Values estimated by a neural network for possibly hypothetical materials.

## Cd5MnBr12 in C2/m
ML-r²SCAN+U and HSE06 results
static dielectric constant: 7.6

## ScCo3Ru3Sb4 in P-6m2
ML-r²SCAN results
shear modulus: 65 GPa

## monolayer PtTe2 on Ru(11-20)
ML-r²SCAN+rVV10 results
unrelaxed work of separation: 3.17 J/m²

## tetragonal mercury cadmium telluride (HgCd$_{3}$Te$_{4}$) in P$\bar{4}$m2, tetragonal, Hg-site La
ML-r²SCAN+rVV10 with HSE06 band edges results
remark: further charges may be stable
transition level above valence band (+1/0): 1.09 eV